Estimated by a model fitted to DFT

estimated r2SCAN+rVV10 predicts that C2/m TaSb2(001) on R-3 ZnSnF6(01-12) (remark: this method failed a lab check: work of separation) has an interface separation energy of 2 J m⁻².

estimated r2SCAN+rVV10 gives NiBr2(0001) deposited on Ag2O3(010) an interface separation energy of 0.4 J m⁻².

estimated r2SCAN+rVV10 gives Cd(10-11) deposited on MgGeN2(010) (remark: this method failed a lab check: work of separation) an interface separation energy of 1.1 J m⁻².

estimated r2SCAN+rVV10 gives Si(100) deposited on PbI2(0001) [4H polytype] an interface separation energy of 0.3 J m⁻².

estimated r2SCAN+rVV10 gives P4/mmm BaNb7O9(001) on P63mc MoN(10-10) an interface separation energy of 1.9 J m⁻².

estimated r2SCAN+rVV10 gives Pm-3m Ni3Ge(100) on I4/mmm Pt2Si(101) an interface separation energy of 3.8 J m⁻².

estimated r2SCAN+rVV10 gives YGa2(10-11) deposited on ThNi2(10-10) an interface separation energy of 3.3 J m⁻².

estimated r2SCAN+rVV10 predicts that Ta5Ge3(101) deposited on Ti3Ge(101) has an interface separation energy of 4.1 J m⁻².

estimated r2SCAN+rVV10 gives CuZn(110) on Ta2O5(111) (B-type pentoxide structure) (remark: this method failed a lab check: a work of adhesion's change between two substrates) a work of interfacial separation per unit area of 0.7 J m⁻².

estimated r2SCAN+rVV10 predicts that ScTaO4(110) deposited on Sr3SiO(100) has an interface separation energy of 1.3 J m⁻².

estimated r2SCAN+rVV10 gives SiTe2(0001) deposited on Sc2C(10-10) an interface separation energy of 2.6 J m⁻².

estimated r2SCAN+rVV10 predicts that fcc Co(111) deposited on hexagonal CdS(0001)B (remark: this method failed a lab check: work of separation) has an interface separation energy of 2.2 J m⁻².

estimated r2SCAN+rVV10 predicts that P4/mbm YB4(110) on C2/m CuAl(10-1) has an interface separation energy of 3.5 J m⁻².

estimated r2SCAN+rVV10 gives Ba(110) on Sn-ended Ti2SnC(0001) (211 MAX structure) (remark: this method has passed no lab check, and failed one on pairs that react) a work of interfacial separation per unit area of 2.1 J m⁻².

estimated r2SCAN+rVV10 predicts that LaRh(010) deposited on TaNi3(001) has an interface separation energy of 3 J m⁻².

estimated r2SCAN+rVV10 predicts that HoHg(111) deposited on NbRu(101) has an interface separation energy of 3.1 J m⁻².

estimated r2SCAN+rVV10 gives TeO2(101) deposited on cubic SrZrO3(100) an interface separation energy of 1.3 J m⁻².

estimated r2SCAN+rVV10 predicts that Fm-3m Au(110) on I4/mcm Co2B(211) has an interface separation energy of 3 J m⁻².

estimated r2SCAN+rVV10 predicts that TaNi3(100) deposited on BaAu2P4(001) (remark: this method failed a lab check: work of separation) has an interface separation energy of 2.8 J m⁻².

estimated r2SCAN+rVV10 predicts that I4/mmm Sr3Ti2O7(001) on P-4m2 AlInP2(100) [zincblende (110)] has an interface separation energy of 1.1 J m⁻².

estimated r2SCAN+rVV10 predicts that Fe(110) on W-ended W2B(001) (CuAl2 structure) (remark: this method has passed no lab check, and failed one on pairs that react) has a work of interfacial separation per unit area of 5.6 J m⁻².

estimated r2SCAN+rVV10 predicts that Pm-3m HoTl(111) on P6/mmm NbAu2(10-10) has an interface separation energy of 3.4 J m⁻².

estimated r2SCAN+rVV10 predicts that P63/mmc Ti2GaN(0001) on I-42d AgInTe2(110) (remark: this method failed a lab check: work of separation) has an interface separation energy of 2.5 J m⁻².

estimated r2SCAN+rVV10 gives Pm-3m NbRh3(100) on P63/mmc PtSn(10-10) an interface separation energy of 3 J m⁻².

estimated r2SCAN+rVV10 predicts that ilmenite-type CaSnO3(01-12) deposited on hexagonal MoTe2(0001) has an interface separation energy of 0.4 J m⁻².

estimated r2SCAN+rVV10 predicts that Ni3Si(100) deposited on VB(010) has an interface separation energy of 6.1 J m⁻².

estimated r2SCAN+rVV10 predicts that HoTl(100) deposited on Mg2Si(110) (remark: this method failed a lab check: work of separation) has an interface separation energy of 1.9 J m⁻².

estimated r2SCAN+rVV10 predicts that YNiSb(110) deposited on SrS(100) has an interface separation energy of 0.9 J m⁻².

estimated r2SCAN+rVV10 predicts that P21/c Co2Al9(101) on P-3m1 SnS2(0001) (remark: this method failed a lab check: work of separation) has an interface separation energy of 1.9 J m⁻².

estimated r2SCAN+rVV10 gives TiW(111) [bcc (111)] deposited on ZrMo2(100) an interface separation energy of 5.1 J m⁻².

estimated r2SCAN+rVV10 predicts that Fd-3m ZrMo2(100) on I-4 ZnAl2Se4(001) (remark: this method failed a lab check: work of separation) has an interface separation energy of 2.5 J m⁻².

estimated r2SCAN+rVV10 predicts that Fd-3m LaMg2(111) on I4/mcm Hf2Ge(112) has an interface separation energy of 2.6 J m⁻².